Estimated by a model fitted to DFT

Within ML-DFT-HSE06, Ca on Al's site next to O on Al's site in alpha-Al2O3 [R-3c] (remark: shallow levels aren't counted) is found to have a (0/-1) thermodynamic transition level above the valence band edge of 3.51 eV.
Within ML-estimated DFT-HSE06, Luᵢ diffusion in ordered zinc-blende SiGe (charge state +1) is found to have a migration barrier of 1.89 eV.
Within estimated DFT-HSE06, a Ge dopant on a Zr site adjacent to a Zr antisite on the O site (Ge_Zr–Zr_O) in baddeleyite (ZrO₂) is found to have an E_bind (Ge_Zr⁰ + Zr_O⁺² -> (Ge_Zr-Zr_O)⁺², positive = bound) of 3.19 eV.
A Be interstitial defect adjacent to a C interstitial defect (Beᵢ–Cᵢ) in Ge was studied in estimated DFT-HSE06, where its E_bind (neutral pair from neutral constituents, positive = bound) equals 1.95 eV.
Within ML-predicted DFT-HSE06, a Se dopant on an O site adjacent to a Si dopant on an O site (Se_O–Si_O) in tetragonal rutile SnO₂ is found to have an E_bind (Se_O⁰ + Si_O⁰ -> (Se_O-Si_O)⁰, positive = bound) of 0.98 eV.
Within surrogate DFT-HSE06, interstitial Ni next to interstitial O in 4H-SiC [P63mc] is found to have an E_bind (neutral pair from neutral constituents, positive = bound) of 1.17 eV.
A Hf dopant on an Al site adjacent to a native Al interstitial (Hf_Al–Alᵢ) in AlAs was studied in estimated DFT-HSE06, where its E_bind (Hf_Al⁺¹ + Alᵢ⁺¹ -> (Hf_Al-Alᵢ)⁺², positive = bound) equals -0.07 eV.
Within ML-DFT-HSE06, an In dopant on a Hf site adjacent to a Hf-site vacancy (In_Hf–V_Hf) in monoclinic HfO₂ [P2₁/c] is found to have an E_bind (In_Hf⁻¹ + V_Hf⁻² -> (In_Hf-V_Hf)⁻³, positive = bound) of 0.08 eV.
An Y dopant on a Cu site adjacent to a Zr dopant on a Cu site (Y_Cu–Zr_Cu) in cubic Cu₂O [Pn3̄m] was studied in ML-predicted DFT-HSE06, where its E_bind (Y_Cu⁰ + Zr_Cu⁺¹ -> (Y_Cu-Zr_Cu)⁺¹, positive = bound) equals 0.56 eV.
A Cl dopant on an O site adjacent to a native Zn interstitial (Cl_O–Znᵢ) in ZnO was studied in estimated DFT-HSE06 (remark: shallow levels aren't counted), where its (+3/+1) thermodynamic transition level below the conduction band edge equals 0.22 eV.
Within estimated DFT-HSE06, an In dopant on a Si site adjacent to a La dopant on a Si site (In_Si–La_Si) in β-Si₃N₄ [P6₃/m] (remark: shallow levels aren't counted) is found to have a (0/-1) thermodynamic transition level above the valence band edge of 1.06 eV.
Within surrogate DFT-HSE06, a Sc dopant on a B site adjacent to a B-site vacancy (Sc_B–V_B) in cubic BAs [F4̄3m] is found to have an E_bind (Sc_B⁰ + V_B⁻³ -> (Sc_B-V_B)⁻³, positive = bound) of 0.75 eV.
Ca on Ga's site next to Mo on Ga's site in beta-Ga2O3 [C2/m] was studied in estimated DFT-HSE06, where its E_bind (Ca_Ga⁻¹ + Mo_Ga⁺³ -> (Ca_Ga-Mo_Ga)⁺², positive = bound) equals 1.31 eV.
Within estimated DFT-r2SCAN, Zn migration by the vacancy mechanism in Cu [Fm-3m] (fcc, on Cu's site, paired with a vacancy of Cu) is found to have a migration barrier of 0.77 eV.
Wᵢ diffusion in diamond-cubic C (charge state +2) was studied in surrogate DFT-r2SCAN, where its migration barrier equals 3.51 eV.
A Na dopant on a Ce site adjacent to a P dopant on an O site (Na_Ce–P_O) in ceria (CeO₂) was studied in surrogate DFT-HSE06, where its E_bind (Na_Ce⁻³ + P_O⁺¹ -> (Na_Ce-P_O)⁻², positive = bound) equals 1.39 eV.